Learned estimates of DFT results for materials that may not exist.

We ran ML-DFT-r2SCAN on Rh2CuO4 [#64] and found that its valence-band hole effective mass is 2.87 mₑ.